Machine-learning estimates, not calculations

Compound	Space group	Case	Method	Remark	Result
zinc-blende ZnSe	-	Mo_i^+1	estimated HSE06	-	migration barrier 0.89 eV
wurtzite GaN	-	complex of substitutional As on the N sublattice and a Ti atom occupying a Ga site	ML-predicted HSE06	-	defect-pair binding energy for As_N(0) + Ti_Ga(+1) → As_N–Ti_Ga(+1) 0.18 eV
cubic CdTe	-	O_Te-P_Te pair	ML-estimated HSE06	-	neutral complex dissociation energy 0.1 eV
GaAs	F-43m	+2 state of Hf in interstitial configuration, zinc-blende	estimated HSE06	-	migration enthalpy 1.76 eV
SnO2	P42/mnm	Ge(i) in charge state +4, rutile	estimated r2SCAN	-	kinetic barrier to long-range diffusion 0.5 eV
HfZrO4	Pc	1NN complex of the Lu-on-Hf substitution with the H interstitial, an ordered alloy	ML-estimated HSE06	-	binding energy (attraction positive) for Lu_Hf(-1) + H_i(-1) → Lu_Hf–H_i(-2) 0.12 eV
4H-SiC	-	Ga on C's site next to Ge on Si's site	ML-estimated HSE06	shallow levels aren't counted	energy of the 0/-1 transition above the valence band top 1.29 eV
ZnTe	F-43m	Ti hopping via vacancies, zinc-blende, on Zn's site, paired with a vacancy of Zn, charge 0	estimated HSE06	-	activation energy for migration 1.45 eV
YOF	R-3m	-1 state of As_int, rhombohedral	ML-predicted r2SCAN	-	activation energy for migration 1.19 eV
alpha-Al2O3	-	1NN complex of C substituting for O with Sn on the Al sublattice	ML-predicted HSE06	-	binding energy for C_O(-2) + Sn_Al(-1) → C_O–Sn_Al(-3) 0.07 eV
alpha-quartz SiO2	-	Fe on the Si sublattice paired with substitutional C on the Si site at nearest-neighbour distance	ML-HSE06	shallow levels aren't counted	ε(+1/0) above the valence band maximum 0.99 eV
zinc-blende InP	-	one Y atom in place of a host In atom with Cd substituting for In as its nearest neighbour	ML-estimated HSE06	-	binding energy (positive if they attract) (Cd_In(-1) + Y_In(0) → Cd_In–Y_In(-1)) 0.01 eV